Machine-learning estimates, not calculations

crystal, method, remark, result
film of LaMg(110) on Bi(011̄2), ML-estimated r2SCAN+rVV10, -, interface separation energy 1.75 J/m²
film of KMgF₃(100) on ZnGa₂Se₄(001), ML-estimated r2SCAN+rVV10, -, interface separation energy 0.53 J/m²
film of WC(101̄0) on PbBrF(001), ML-estimated r2SCAN+rVV10, this method failed a lab check: work of separation, interface separation energy 0.3 J/m²
film of HfN(100) on GaSb(110), ML-estimated r2SCAN+rVV10, this method failed a lab check: work of separation, interface separation energy 1.41 J/m²
film of ZnSiAs₂(101) on tetragonal GeO₂(110), ML-estimated r2SCAN+rVV10, -, interface separation energy 0.63 J/m²
P42/m La2Pd2O5(110) on P42/mnm NiF2(101), ML-estimated r2SCAN+rVV10, -, interface separation energy 1.56 J/m²
film of Ag₃Sn(100) on Ar(100), ML-estimated r2SCAN+rVV10, this method failed a lab check: work of separation, interface separation energy 0.15 J/m²
Be(0001) deposited on fluorite-type PbF₂(111), ML-estimated r2SCAN+rVV10, this method failed a lab check: a work of adhesion's change between two substrates, work of interfacial separation per unit area 0.82 J/m²
film of CuS₂(110) on Sc₂C(0001), ML-estimated r2SCAN+rVV10, -, interface separation energy 4.63 J/m²
Fm-3m Cu(111) on F-43m CdTe(111)A, ML-estimated r2SCAN+rVV10, this method failed a lab check: work of separation, interface separation energy 1.13 J/m²
film of CoSn(101̄0) on TiC(100), ML-estimated r2SCAN+rVV10, -, interface separation energy 2.22 J/m²
film of HgIn(101̄4) on SnSe(010) (Cmcm), ML-estimated r2SCAN+rVV10, this method failed a lab check: work of separation, interface separation energy 0.6 J/m²
film of Tm(0001) on TaRuSb(110), ML-estimated r2SCAN+rVV10, this method failed a lab check: work of separation, interface separation energy 3.42 J/m²
film of YNiSb(110) on Ba₂PbO₄(110), ML-estimated r2SCAN+rVV10, -, interface separation energy 2.34 J/m²
I-42d AgAlTe2(101) on F-43m AlSb(110), ML-estimated r2SCAN+rVV10, -, interface separation energy 0.64 J/m²
film of TaN(112̄0) (P6̄m2) on YF₃(101), ML-estimated r2SCAN+rVV10, this method failed a lab check: work of separation, interface separation energy 0.96 J/m²